Neural-network predictions (not first-principles results)

Crystal & Space group & Functional & Density of states effective mass of holes [m_e] \\
\hline
BaO$_{2}$Pb & P2$_{1}$/c, #14 & ML-r²SCAN & 1.83 \\
F$_{8}$HgInMn & P2$_{1}$, #4 & ML-r2SCAN+U & 4.6 \\
Ce1 F6 Fe1 & Fm-3m, No. 225 & ML-r2SCAN+U & 32.4 \\
BHf$_{2}$N$_{3}$S & F222, #22 & ML-r²SCAN & 1.23 \\
Ca3UN4 & P2/c & ML-r²SCAN & 4.4 \\
Al$_{2}$Br$_{8}$Sr & P2/c, #13 & ML-r2SCAN+rVV10 & 6.0 \\
Ce1 F6 Mn1 & P-3, No. 147 & ML-r2SCAN+U & 11.7 \\
potassium chlorate(V) & Cmce, #64 & ML-r²SCAN & 6.8 \\
Cl$_{5}$Fr$_{2}$Ni & P4/mmm, #123 & ML-r2SCAN+U+rVV10 & 4.6 \\
Cu$_{2}$PrRb$_{2}$TaTe$_{6}$ & C2/c, #15 & ML-r2SCAN+rVV10 & 1.19 \\
RbTcO4 & I41/a & ML-r²SCAN & 18.7 \\
HgLu$_{2}$Se$_{4}$ & Fd$\bar{3}$m, #227 & ML-r²SCAN & 1.66 \\
Br$_{9}$Nb$_{2}$Sr$_{5}$Te$_{4}$ & Immm, #71 & ML-r2SCAN+rVV10 & 4.9 \\
F$_{2}$RuS & C2/m, #12 & ML-r²SCAN & 5.4 \\
chloroaniline & P2$_{1}$/c, #14 & ML-r2SCAN+rVV10 & 8.0 \\
Hf4H10BaAs8O6 & P-1 & ML-r2SCAN+rVV10 & 1.85 \\
Be$_{2}$P$_{2}$Se$_{6}$ & C2/m, #12 & ML-r2SCAN+rVV10 & 1.82 \\
Cr$_{4}$I$_{2}$O$_{15}$ & P1, #1 & ML-r2SCAN+rVV10 & 10.0 \\
Cl$_{4}$O$_{12}$Zr & P4/n, #85 & ML-r2SCAN+rVV10 & 13.8 \\
Rb2TlCeI6 & Fm-3m & ML-r2SCAN+U & 18.3 \\
As$_{2}$At$_{2}$BaCdO$_{4}$ & Cm, #8 & ML-r²SCAN & 1.74 \\
CdMgTe$_{2}$ & I$\bar{4}$2d, #122 & ML-r2SCAN+rVV10 & 1.78 \\
La2B3SeF13 & P42/mnm & ML-r²SCAN & 12.2 \\
Ni$_{3}$O$_{13}$SiSr$_{7}$ & Cc, #9 & ML-r2SCAN+U & 6.2 \\